Neural-network predictions for materials that may not exist (not first-principles results).

an ML model of a dielectric-dependent hybrid with spin–orbit coupling predicts that β-Al0.75Ga1.25O3/β-Al1.5In0.25Ga0.25O3 on β-AlIn0.25Ga0.75O3(001) (remark: this method failed a lab check) has a valence-band edge of β-Al0.75Ga1.25O3 above that of β-Al1.5In0.25Ga0.25O3 of 0.23 eV.

an ML model of a dielectric-dependent hybrid with spin–orbit coupling predicts that the Na0.5K0.5TaO3/BaSnO3 heterojunction on KTaO3(001) (remark: this method failed a lab check) has a valence-band edge of K0.5Na0.5TaO3 above that of BaSnO3 of 0.34 eV.

an ML model of a dielectric-dependent hybrid with spin–orbit coupling gives the NaNbO3/LaLu0.5Al0.5O3 heterojunction on LSAT(001) (remark: this method failed a lab check) a valence-band edge of NaNbO3 above that of LaAl0.5Lu0.5O3 of -0.41 eV.

an ML model of a dielectric-dependent hybrid with spin–orbit coupling predicts that K0.5Ag0.5TaO3/La0.5Y0.5Ga0.25Sc0.75O3 on SrHf0.25Ti0.75O3(001) (remark: this method failed a lab check) has a valence-band edge of K0.5Ag0.5TaO3 above that of La0.5Y0.5Ga0.25Sc0.75O3 of 0.28 eV.

an ML model of a dielectric-dependent hybrid with spin–orbit coupling gives the β-Ga2O3/β-AlGa0.75In0.25O3 heterojunction on β-Al1.25In0.25Ga0.5O3(−201) (remark: this method failed a lab check) a valence-band edge of β-Ga2O3 above that of β-AlIn0.25Ga0.75O3 of 0.01 eV.

an ML model of a dielectric-dependent hybrid with spin–orbit coupling predicts that the Pb0.5Ba0.5SnO3/SrSn0.25Hf0.75O3 heterojunction on NaSbO3(001) (remark: this method failed a lab check) has a valence-band edge of Ba0.5Pb0.5SnO3 above that of SrHf0.75Sn0.25O3 of 0.75 eV.

an ML model of a dielectric-dependent hybrid with spin–orbit coupling predicts that LaAl0.75Sc0.25O3/Ba0.5Pb0.5Sn0.25Ti0.75O3 on LaAl0.75Sc0.25O3(001) (remark: this method failed a lab check) has a valence-band edge of LaAl0.75Sc0.25O3 above that of Ba0.5Pb0.5Sn0.25Ti0.75O3 of -0.87 eV.

an ML model of a dielectric-dependent hybrid with spin–orbit coupling predicts that the CaTi0.75Sn0.25O3/LaScO3 heterojunction on SrZr0.75Ti0.25O3(001) (remark: this method failed a lab check) has a valence-band edge of CaSn0.25Ti0.75O3 above that of LaScO3 of -0.05 eV.

an ML model of a dielectric-dependent hybrid with spin–orbit coupling predicts that the β-Ga1.75In0.25O3/β-Ga0.5Al1.5O3 heterojunction on β-Al0.25In0.25Ga1.5O3(010) (remark: this method failed a lab check) has a valence-band edge of β-In0.25Ga1.75O3 above that of β-Al1.5Ga0.5O3 of 0.10 eV.

an ML model of a dielectric-dependent hybrid with spin–orbit coupling gives the PbSn0.75Zr0.25O3/LaScO3 heterojunction on PbSn0.5Ti0.5O3(001) (remark: this method failed a lab check) a valence-band edge of PbZr0.25Sn0.75O3 above that of LaScO3 of 0.57 eV.

an ML model of a dielectric-dependent hybrid with spin–orbit coupling predicts that the La0.5Bi0.5Ga0.75In0.25O3/Ca0.5Ba0.5TiO3 heterojunction on GdScO3(001) (remark: this method failed a lab check) has a valence-band edge of La0.5Bi0.5Ga0.75In0.25O3 above that of Ba0.5Ca0.5TiO3 of 0.52 eV.

an ML model of a dielectric-dependent hybrid with spin–orbit coupling gives Ba0.5Pb0.5Hf0.25Sn0.75O3/SrHf0.25Sn0.75O3 on KNbO3(001) (remark: this method failed a lab check) a valence-band edge of Ba0.5Pb0.5Hf0.25Sn0.75O3 above that of SrHf0.25Sn0.75O3 of 0.84 eV.

an ML model of a dielectric-dependent hybrid with spin–orbit coupling gives β-Al0.75In0.5Ga0.75O3/β-Al0.5Ga1.5O3 on β-Ga2O3(010) (remark: this method failed a lab check) a valence-band edge of β-Al0.75In0.5Ga0.75O3 above that of β-Al0.5Ga1.5O3 of -0.02 eV.

an ML model of a dielectric-dependent hybrid with spin–orbit coupling predicts that the KNb0.75Ta0.25O3/Sr0.5Pb0.5Sn0.75Ti0.25O3 heterojunction on AgNbO3(001) (remark: this method failed a lab check) has a valence-band edge of KTa0.25Nb0.75O3 above that of Sr0.5Pb0.5Sn0.75Ti0.25O3 of -0.84 eV.

an ML model of a dielectric-dependent hybrid with spin–orbit coupling predicts that the β-Al1.25In0.25Ga0.5O3/β-In0.5Al1.5O3 heterojunction on β-Ga2O3(010) (remark: this method failed a lab check) has a valence-band edge of β-Al1.25In0.25Ga0.5O3 above that of β-Al1.5In0.5O3 of 0.09 eV.

an ML model of a dielectric-dependent hybrid with spin–orbit coupling gives the LaAlO3/CaGeO3 heterojunction on NaTaO3(001) (remark: this method failed a lab check) a valence-band edge of LaAlO3 above that of CaGeO3 of 0.27 eV.